Estimates from a network trained on simulations for known or invented materials (not calculations)

According to ML-r²SCAN+rVV10 with HSE06 band edges, a S_{In} center in LaInS3 (space group Cmc21) (optimal growth conditions for forming the defect) (remark: further charges may be stable) has a formation energy with Fermi level in mid gap of 1.4 eV. According to ML-r²SCAN, Ca3Fe4Ga7 (space group C2/m) has an estimated band gap of 0.0 eV. At the ML-HSE level, ThFe2(P2O7)F2 (space group Pmmn) shows an estimated band gap of 3.6 eV. At the ML-r²SCAN+rVV10 level, RuSiO5 (space group C2/c) shows an estimated band gap of 0.3 eV.